| Compound | Theory | Valence offset (film less substrate) [eV] |
|---|---|---|
| pyrite-type RuTe₂ (111)/TiO₂ (100) [P4₂/mnm] | ML-r2SCAN+rVV10 with HSE06 band edges | 1.98 |
| cubic ZnAl₂O₄ (111)/orthorhombic PdF₄ (100) | ML-r2SCAN+rVV10 with HSE06 band edges | 0.60 |
| P4/nmm ThOSe(001) on P3121 Te(10-10) | ML-r2SCAN+rVV10 with HSE06 band edges | -1.32 |
| trigonal BaMg₂P₂ (0001)/cubic GaP (111)B | ML-r2SCAN+rVV10 with HSE06 band edges | -0.50 |
| cubic AlP (110)/orthorhombic Na₂S₅ (110) | ML-r2SCAN+rVV10 with HSE06 band edges | 0.16 |
| cubic Sc₂O₃ (110)/TiO₂ (100) [P4₂/mnm] | ML-r2SCAN+rVV10 with HSE06 band edges | -0.26 |
| rhombohedral GeTe (11-20)/rock-salt LiF (100) | ML-r2SCAN+rVV10 with HSE06 band edges | 4.79 |
| Pnma BiCuS2(001) on R-3 ZnSnF6(01-12) | ML-r2SCAN+rVV10 with HSE06 band edges | 5.34 |